A fitted model's guesses for materials that may not exist.

Calculations on tetragonal Ca<sub>3</sub>BeO<sub>4</sub> (space group I-42m, #121) with ML-DFT-r2SCAN yield a hole polaron effective mass of 6.2 mₑ.